Surrogate-model predictions

compound, method, remark, W_sep [J/m2]
ZrRu(100)/ErAs(100) junction, surrogate r²SCAN+rVV10, -, 2.84
Be(10-11)/NiAs(10-10) junction, surrogate r²SCAN+rVV10, -, 1.94
Mo(110) coating on ZrSi2(001), surrogate r²SCAN+rVV10, "this method has passed no lab check, and failed one on pairs that react", 4.02
Pt3Ge(211)/PdSe2(001) junction, surrogate r²SCAN+rVV10, this method failed a lab check: work of separation, 1.27
MgCu2(111)/Fe3Al(100) junction, surrogate r²SCAN+rVV10, -, 3.32
Pm-3m HoHg(110) on C2/c Pd5B2(100), surrogate r²SCAN+rVV10, -, 3.29
Sc3InN(100)/TaB(111) junction, surrogate r²SCAN+rVV10, -, 3.35
Y2C(10-14)/TaP(001) junction, surrogate r²SCAN+rVV10, -, 3.32
V2AlC(0001)/Co2AlSi2(0001) junction, surrogate r²SCAN+rVV10, -, 4.51
LaMg(110)/NbPd3(001) junction, surrogate r²SCAN+rVV10, -, 2.92
Y2C(0001)/Cr3C2(101) junction, surrogate r²SCAN+rVV10, -, 3.47
Ag(111) coating on MgF2(101), surrogate r²SCAN+rVV10, this method failed a lab check: a work of adhesion's change between two substrates, 0.42
La(001) coating on KCl(001), surrogate r²SCAN+rVV10, this method failed a lab check: a work of adhesion's change between two substrates, 0.37
Mo(110) on Ti-ended Ti2AlC(0001) (211 MAX structure), surrogate r²SCAN+rVV10, "this method has passed no lab check, and failed one on pairs that react", 5.36
Ta2Ni(110)/ScAlN2(100) [wurtzite (11-20)] junction, surrogate r²SCAN+rVV10, this method failed a lab check: work of separation, 3.58
P63/mmc V2AlC(0001) on Fddd TiSi2(010), surrogate r²SCAN+rVV10, -, 4.56
Ag3Sn(100)/CoSn2(110) junction, surrogate r²SCAN+rVV10, -, 1.49
Pt(111)/Ag2SeO4(111) junction, surrogate r²SCAN+rVV10, this method failed a lab check: work of separation, 1.25
P42/mnm MoO2(101) on P3121 BaZnO2(0001), surrogate r²SCAN+rVV10, this method failed a lab check: work of separation, 1.66